Surrogate-model predictions

Compound & Method & Remark & Work of interfacial separation [J/m²] \\
\hline
pyrite-type PdAs2(110)/hexagonal Cr2AlC(10-10) junction & ML-estimated r²SCAN+rVV10 & - & 1.68 \\
high-temperature hexagonal BaAl2O4(0001)/hexagonal BeO(0001)B junction & ML-estimated r²SCAN+rVV10 & - & 2.38 \\
cubic antiperovskite K3OI(100)/kesterite-type Cu2ZnGeTe4(001) junction & ML-estimated r²SCAN+rVV10 & - & 1.3 \\
cubic LaCd(111)/bct In(101) junction & ML-estimated r²SCAN+rVV10 & - & 1.79 \\
Fm-3m NaH(100) on P42/mnm GeO2(110) & ML-estimated r²SCAN+rVV10 & - & 0.6 \\
Im-3m W(111) on Fddd Ag2SO4(001) & ML-estimated r²SCAN+rVV10 & this method failed a lab check: work of separation & 2.36 \\
CsCl-type HoRh(110)/hexagonal VB2(10-11) junction & ML-estimated r²SCAN+rVV10 & - & 3.3 \\
cubic ZrO2(110)/tetragonal ScPO4(110) junction & ML-estimated r²SCAN+rVV10 & - & 1.61 \\
tetragonal MoO2(100)/cubic TmMg(110) junction & ML-estimated r²SCAN+rVV10 & - & 3.63 \\
tetragonal WB(001)/orthorhombic NiSi(111) junction & ML-estimated r²SCAN+rVV10 & - & 3.63 \\
CuAu-I-type MnPt(101)/cubic KCl(100) junction & ML-estimated r²SCAN+rVV10 & this method failed a lab check: work of separation & 0.51 \\
tetragonal Bi2O2Se(101)/rhombohedral CdCl2(0001) junction & ML-estimated r²SCAN+rVV10 & - & 0.26 \\
cubic ScPd3(110)/tetragonal CuInSe2(110) junction & ML-estimated r²SCAN+rVV10 & this method failed a lab check: work of separation & 2.28 \\
pyrite-type PdAs2(100)/trigonal Ag2F(10-10) junction & ML-estimated r²SCAN+rVV10 & - & 1.22 \\
hexagonal Sc2O2S(0001)/trigonal Ge2As2Te5(0001) junction & ML-estimated r²SCAN+rVV10 & - & 0.26 \\
orthorhombic GeS(100)/rhombohedral Sb2Te3(0001) junction & ML-estimated r²SCAN+rVV10 & - & 0.32 \\
hexagonal Hf5Si3(10-10)/cubic Si(100) junction & ML-estimated r²SCAN+rVV10 & this method failed a lab check: work of separation & 3.3 \\
trigonal SrSb2O6(10-12)/layered perovskite Ca3Ti2O7(100) junction & ML-estimated r²SCAN+rVV10 & - & 1.31 \\
monoclinic TaSe3(10-1)/rhombohedral Pt3Te4(0001) junction & ML-estimated r²SCAN+rVV10 & - & 0.3 \\
tetragonal Mo5Si3(100)/orthorhombic Ti9Se2(010) junction & ML-estimated r²SCAN+rVV10 & - & 3.17 \\
orthorhombic Cr3C2(001)/cubic Cu3TaS4(100) junction & ML-estimated r²SCAN+rVV10 & this method failed a lab check: work of separation & 1.76 \\
perovskite Ti3AlN(111)/cubic Laves phase LuIr2(111) junction & ML-estimated r²SCAN+rVV10 & - & 5.46 \\
cubic CaSe(100)/defect chalcopyrite ZnAl2Te4(100) junction & ML-estimated r²SCAN+rVV10 & - & 0.24 \\
hexagonal BN(0001)/cubic K2PtCl6(111) junction & ML-estimated r²SCAN+rVV10 & - & 0.27 \\
orthorhombic FeAl3Si2(110)/CsCl-type VTc(110) junction & ML-estimated r²SCAN+rVV10 & - & 3.83 \\
cubic HoTl(111)/cubic CdF2(110) junction & ML-estimated r²SCAN+rVV10 & this method failed a lab check: work of separation & 2.92 \\
pyrochlore Bi2Ir2O7(100)/tetragonal WB(001) junction & ML-estimated r²SCAN+rVV10 & - & 2.35 \\
MAX-phase Ti2GaN(0001)/hexagonal TlInS2(0001) junction & ML-estimated r²SCAN+rVV10 & this method failed a lab check: work of separation & 0.96 \\
tetragonal MoSi2(110)/rhombohedral KYS2(0001) junction & ML-estimated r²SCAN+rVV10 & this method failed a lab check: work of separation & 0.33 \\
Fm-3m HgPo(100) on Fd-3m LiGa(110) & ML-estimated r²SCAN+rVV10 & - & 1.45 \\
cubic CoSi2(111)/rutile-type IrO2(100) junction & ML-estimated r²SCAN+rVV10 & - & 3.7 \\
WC-type ZrTe(11-20)/monoclinic Gd3BiO3(001) junction & ML-estimated r²SCAN+rVV10 & this method failed a lab check: work of separation & 1.49 \\